Values estimated by a neural network for possibly hypothetical materials (not first-principles results)

When CsAlP in Immm is calculated with ML-r2SCAN+rVV10, the formation energy is -0.55 eV/atom.
When TaCN3 in P63/m is calculated with ML-HSE06 hybrid DFT, the predicted band gap is 2.00 eV.
We ran ML-r2SCAN meta-GGA on Ni₃Hf₂Se₂ in R3̄m and found that its plasma frequency is 2.83 eV.
When Ag₅F(2 0 1) surface in Cmmm is calculated with ML-r2SCAN meta-GGA, the work function is 4.57 eV.